- Sc5Si4SnAu2 (P1): ML-r2SCAN meta-GGA resistivity scaling figure of merit ρλ for the best axis 21 ×10⁻¹⁶ Ω m²
- La₃Mg₇In₂ (No. 166): ML-r2SCAN meta-GGA resistivity scaling figure of merit ρλ for the best axis 19 ×10⁻¹⁶ Ω m²
- Dy₃Pt₂Ga₉ (No. 71): ML-r2SCAN meta-GGA resistivity scaling figure of merit ρλ for the best axis 18 ×10⁻¹⁶ Ω m²
- Bi₂Pd₄Si₂Ge (No. 139): ML-r2SCAN meta-GGA resistivity scaling figure of merit ρλ for the best axis 12 ×10⁻¹⁶ Ω m²
- Li₈Pr₇Ge₁₀ (No. 65): ML-r2SCAN meta-GGA resistivity scaling figure of merit ρλ for the best axis 38 ×10⁻¹⁶ Ω m²
- Li₂Ni₂Te (No. 187): ML-r2SCAN meta-GGA resistivity scaling figure of merit ρλ for the best axis 10 ×10⁻¹⁶ Ω m²
- Rh₂NiSb (No. 139): ML-r2SCAN meta-GGA resistivity scaling figure of merit ρλ for the best axis 11 ×10⁻¹⁶ Ω m²
- Sr₂Ti₂C₂N (No. 12): ML-r2SCAN meta-GGA resistivity scaling figure of merit ρλ for the best axis 25 ×10⁻¹⁶ Ω m²
- CoTiW₂S₆ (No. 193): ML-r²SCAN+rVV10 resistivity scaling figure of merit ρλ for the best axis 49 ×10⁻¹⁶ Ω m²
- Ca₁₆La₅Ga₈Ge₁₅ (No. 142): ML-r2SCAN meta-GGA resistivity scaling figure of merit ρλ for the best axis 49 ×10⁻¹⁶ Ω m²
- Zn9MgZr2 (P4/mmm): ML-r2SCAN meta-GGA resistivity scaling figure of merit ρλ for the best axis 13 ×10⁻¹⁶ Ω m²
- Mg₄In₁₆Ni₅H₃Rh₆ (No. 6): ML-r2SCAN meta-GGA resistivity scaling figure of merit ρλ for the best axis 15 ×10⁻¹⁶ Ω m²
- YHf₄S₈ (No. 166): ML-r2SCAN meta-GGA resistivity scaling figure of merit ρλ for the best axis 18 ×10⁻¹⁶ Ω m²
- Ca₃NiMg₂Ag₆ (No. 166): ML-r2SCAN meta-GGA resistivity scaling figure of merit ρλ for the best axis 14 ×10⁻¹⁶ Ω m²
- Ga₃Mn₈Ir (No. 160): ML-r2SCAN meta-GGA resistivity scaling figure of merit ρλ for the best axis 23 ×10⁻¹⁶ Ω m²
- Hf4RhIr2 (R-3m): ML-r2SCAN meta-GGA resistivity scaling figure of merit ρλ for the best axis 12 ×10⁻¹⁶ Ω m²
- SrYNi₂As₂ (No. 164): ML-r2SCAN meta-GGA resistivity scaling figure of merit ρλ for the best axis 16 ×10⁻¹⁶ Ω m²
- Ba₆GaRuAu₈ (No. 111): ML-r2SCAN meta-GGA resistivity scaling figure of merit ρλ for the best axis 28 ×10⁻¹⁶ Ω m²
- Co₃Mg (No. 194): ML-r2SCAN meta-GGA resistivity scaling figure of merit ρλ for the best axis 9 ×10⁻¹⁶ Ω m²
- Nb2In (Cmcm): ML-r2SCAN meta-GGA resistivity scaling figure of merit ρλ for the best axis 11 ×10⁻¹⁶ Ω m²
- CdIn2SnAs4 (I-42m): ML-r2SCAN meta-GGA resistivity scaling figure of merit ρλ for the best axis 381 ×10⁻¹⁶ Ω m²
- La2RuSn (P222): ML-r2SCAN meta-GGA resistivity scaling figure of merit ρλ for the best axis 43 ×10⁻¹⁶ Ω m²
- TiV2Al3 (Pbcm): ML-r2SCAN meta-GGA resistivity scaling figure of merit ρλ for the best axis 20 ×10⁻¹⁶ Ω m²
- La₂PdPt₃Si₄ (No. 6): ML-r2SCAN meta-GGA resistivity scaling figure of merit ρλ for the best axis 11 ×10⁻¹⁶ Ω m²
- PtGe (C2/m): ML-r2SCAN meta-GGA resistivity scaling figure of merit ρλ for the best axis 11 ×10⁻¹⁶ Ω m²
- ZrZn₂FeGe₄ (No. 44): ML-r2SCAN meta-GGA resistivity scaling figure of merit ρλ for the best axis 23 ×10⁻¹⁶ Ω m²
- Mg₁₄NiHf (No. 187): ML-r2SCAN meta-GGA resistivity scaling figure of merit ρλ for the best axis 17 ×10⁻¹⁶ Ω m²
- La₃NiPt₃ (No. 44): ML-r2SCAN meta-GGA resistivity scaling figure of merit ρλ for the best axis 15 ×10⁻¹⁶ Ω m²
- AlCu₁₁Ag₂Ge₁₂Au₄ (No. 1): ML-r²SCAN+rVV10 resistivity scaling figure of merit ρλ for the best axis 13 ×10⁻¹⁶ Ω m²
- TaV₄Sr₅ (No. 123): ML-r2SCAN meta-GGA resistivity scaling figure of merit ρλ for the best axis 29 ×10⁻¹⁶ Ω m²
- Zr₂Pd₂MgAuIn₂ (No. 115): ML-r2SCAN meta-GGA resistivity scaling figure of merit ρλ for the best axis 17 ×10⁻¹⁶ Ω m²
- Sr3Ca3Mg4Zn14 (R-3m): ML-r2SCAN meta-GGA resistivity scaling figure of merit ρλ for the best axis 16 ×10⁻¹⁶ Ω m²